Estimated by a model fitted to DFT

crystal; symmetry; system; functional; remark; result
C; Fd-3m; Au on C's site next to In on C's site; surrogate HSE06 hybrid DFT; shallow levels aren't counted; double donor level (2+/+) below E_c 5.07 eV
4H-silicon carbide; -; fluorine-for-carbon substitution neighboring a sulfur-for-carbon substitution (F_{C}–S_{C}); ML-estimated HSE06 hybrid DFT; shallow levels aren't counted; donor ionization energy (+/0) 0.38 eV
silicon (Si); -; silver substitutional neighboring a zinc substitutional (Ag_{Si}–Zn_{Si}); estimated HSE06 hybrid DFT; shallow levels aren't counted; donor ionization energy (+/0) 1.05 eV
aluminum nitride (AlN); -; selenium-for-nitrogen substitution neighboring a titanium-for-aluminum substitution (Se_{N}–Ti_{Al}); ML-predicted HSE06 hybrid DFT; shallow levels aren't counted; donor ionization energy (+/0) 1.58 eV